Crystal, Method, Remark, Estimated Eg (Tauc) [eV]
glassy 70.5ZrO₂·15.6Al₂O₃·13.9ZnO, ML-r2SCAN with HSE06's shift, a learned potential made the glass; this method failed a lab check, 5.2